Surrogate-model predictions

## quartz-type germanium dioxide (0001)–iridium(001) interface
estimated r2SCAN+rVV10 results
remark: this method failed a lab check: a work of adhesion's change between two substrates
work of separation: 0.5 J/m²

## film of 3C-Ag(110) on NaCl-type potassium hydride (110)
estimated r2SCAN+rVV10 results
remark: this method failed a lab check: work of separation
work of separation: 0.9 J/m²

## film of B2 HoHg(100) on cubic manganese selenide (100)
estimated r2SCAN+rVV10 results
remark: this method failed a lab check: work of separation
work of separation: 2.2 J/m²

## film of trigonal MgAl₂C₂(0001) on hexagonal silicon nitride (112̄0)
estimated r2SCAN+rVV10 results
work of separation: 1.5 J/m²